Formula & Theory & Remark & ΔEc (second layer relative to the first layer) [eV] \\
\hline
junction between BaTiO3 and K0.5Na0.5Ta0.25Nb0.75O3, strained to La0.5Bi0.5In0.5Lu0.5O3 (001) & an ML model of a dielectric-dependent hybrid + spin-orbit coupling & this method failed a lab check & -0.24 \\
junction between KTaO3 and NaSbO3, strained to K0.5Ag0.5NbO3 (001) & an ML model of a dielectric-dependent hybrid + spin-orbit coupling & this method failed a lab check & -1.27 \\
PbTiO3/LaInO3 on LaScO3(001) & an ML model of a dielectric-dependent hybrid + spin-orbit coupling & this method failed a lab check & 1.65 \\
junction between β-(InxGa1−x)2O3 (x = 0.25) and β-(AlxGa1−x)2O3 (x = 0.125), strained to β-Al0.5In0.25Ga1.25O3 (−201) & an ML model of a dielectric-dependent hybrid + spin-orbit coupling & this method failed a lab check & 0.28 \\
junction between β-AlInxGa1−xO3 (x = 0.25) and β-(AlxIn1−x)2O3 (x = 0.75), strained to β-Ga2O3 (001) & an ML model of a dielectric-dependent hybrid + spin-orbit coupling & this method failed a lab check & 0.27 \\
junction between β-AlInxGa1−xO3 (x = 0.5) and β-(AlxGa1−x)2O3 (x = 0.75), strained to β-Al1.25In0.5Ga0.25O3 (−201) & an ML model of a dielectric-dependent hybrid + spin-orbit coupling & this method failed a lab check & 0.83 \\
junction between NaTaxSb1−xO3 (x = 0.75) and BaxSr1−xTiO3 (x = 0.5), strained to LaAl0.75Sc0.25O3 (001) & an ML model of a dielectric-dependent hybrid + spin-orbit coupling & this method failed a lab check & -0.64 \\
YInO3/PbHfO3 on NdGaO3(001) & an ML model of a dielectric-dependent hybrid + spin-orbit coupling & this method failed a lab check & -1.30 \\
junction between KNbO3 and KTaxNb1−xO3 (x = 0.5), strained to PbTiO3 (001) & an ML model of a dielectric-dependent hybrid + spin-orbit coupling & this method failed a lab check & 0.28 \\
junction between K0.5Na0.5Ta0.5Sb0.5O3 and BaSnO3, strained to SrZr0.5Hf0.5O3 (001) & an ML model of a dielectric-dependent hybrid + spin-orbit coupling & this method failed a lab check & -1.45 \\
junction between β-(AlxGa1−x)2O3 (x = 0.75) and β-AlInxGa1−xO3 (x = 0.25), strained to β-Ga2O3 (010) & an ML model of a dielectric-dependent hybrid + spin-orbit coupling & this method failed a lab check & -0.85 \\
junction between β-AlxIn1−xGaO3 (x = 0.75) and β-AlxIn1−xGaO3 (x = 0.5), strained to β-Ga2O3 (−201) & an ML model of a dielectric-dependent hybrid + spin-orbit coupling & this method failed a lab check & -0.42 \\
LaInO3/SrZrO3 on LaScO3(001) & an ML model of a dielectric-dependent hybrid + spin-orbit coupling & this method failed a lab check & 0.28 \\
junction between CaSnO3 and K0.5Na0.5Ta0.25Nb0.75O3, strained to SrTiO3 (001) & an ML model of a dielectric-dependent hybrid + spin-orbit coupling & this method failed a lab check & -1.28 \\
junction between PbTiO3 and AgSbO3, strained to CaTiO3 (001) & an ML model of a dielectric-dependent hybrid + spin-orbit coupling & this method failed a lab check & -1.85 \\
junction between KTaxSb1−xO3 (x = 0.5) and BaxSr1−xTiO3 (x = 0.5), strained to NdScO3 (001) & an ML model of a dielectric-dependent hybrid + spin-orbit coupling & this method failed a lab check & -0.89 \\
Y0.5Bi0.5ScO3/SrTi0.75Ge0.25O3 on SrTiO3(001) & an ML model of a dielectric-dependent hybrid + spin-orbit coupling & this method failed a lab check & -1.42 \\
junction between β-(AlxGa1−x)2O3 (x = 0.25) and β-Al0.25In0.25Ga1.5O3, strained to β-Al0.5Ga1.5O3 (001) & an ML model of a dielectric-dependent hybrid + spin-orbit coupling & this method failed a lab check & -0.42 \\
La0.5Y0.5ScO3/LaAl0.25Sc0.75O3 on LaAlO3(001) & an ML model of a dielectric-dependent hybrid + spin-orbit coupling & this method failed a lab check & -0.06 \\
junction between LaGaxSc1−xO3 (x = 0.5) and CaZrxSn1−xO3 (x = 0.25), strained to SrTiO3 (001) & an ML model of a dielectric-dependent hybrid + spin-orbit coupling & this method failed a lab check & -1.49 \\
junction between YxBi1−xScO3 (x = 0.5) and BiAlxLu1−xO3 (x = 0.5), strained to SrTiO3 (001) & an ML model of a dielectric-dependent hybrid + spin-orbit coupling & this method failed a lab check & -1.11 \\
PbTiO3/NaNbO3 on PrScO3(001) & an ML model of a dielectric-dependent hybrid + spin-orbit coupling & this method failed a lab check & -0.20 \\
junction between BaHfxGe1−xO3 (x = 0.75) and LaAlxY1−xO3 (x = 0.5), strained to SrHf0.25Sn0.75O3 (001) & an ML model of a dielectric-dependent hybrid + spin-orbit coupling & this method failed a lab check & 1.12 \\
KSbO3/BaTiO3 on KTaO3(001) & an ML model of a dielectric-dependent hybrid + spin-orbit coupling & this method failed a lab check & 2.38 \\
LaAl0.5Lu0.5O3/LaAl0.75Sc0.25O3 on Ba0.5Ca0.5Zr0.5Hf0.5O3(001) & an ML model of a dielectric-dependent hybrid + spin-orbit coupling & this method failed a lab check & -0.78 \\
junction between SrxCa1−xHfO3 (x = 0.5) and KTaO3, strained to BaSnO3 (001) & an ML model of a dielectric-dependent hybrid + spin-orbit coupling & this method failed a lab check & -2.39 \\
junction between LaScO3 and LaYO3, strained to SrSnO3 (001) & an ML model of a dielectric-dependent hybrid + spin-orbit coupling & this method failed a lab check & 0.69 \\
junction between SrxPb1−xTiO3 (x = 0.5) and BaxSr1−xZrO3 (x = 0.5), strained to NaTaO3 (001) & an ML model of a dielectric-dependent hybrid + spin-orbit coupling & this method failed a lab check & 1.48 \\
junction between AgTaxNb1−xO3 (x = 0.75) and YGaO3, strained to LaScO3 (001) & an ML model of a dielectric-dependent hybrid + spin-orbit coupling & this method failed a lab check & 1.81 \\
junction between PbHfxTi1−xO3 (x = 0.25) and KTaO3, strained to Ba0.5Pb0.5TiO3 (001) & an ML model of a dielectric-dependent hybrid + spin-orbit coupling & this method failed a lab check & 0.23 \\
β-Al0.75In0.25GaO3/β-Al1.5In0.5O3 on β-Al2O3(001) & an ML model of a dielectric-dependent hybrid + spin-orbit coupling & this method failed a lab check & 0.33 \\
junction between β-Al0.5In0.25Ga1.25O3 and β-(AlxGa1−x)2O3 (x = 0.625), strained to β-Al1.25In0.5Ga0.25O3 (−201) & an ML model of a dielectric-dependent hybrid + spin-orbit coupling & this method failed a lab check & 0.69 \\